ML-GW (G0W0 from HSE06) predicts that MgZnTe2 (P-4m2, No. 115) has a predicted VBM–CBM gap of 3.20 eV.

ML-DFT-HSE06 predicts that BiCu8Ga7N16 (P1, No. 1) has a predicted VBM–CBM gap of 0.06 eV.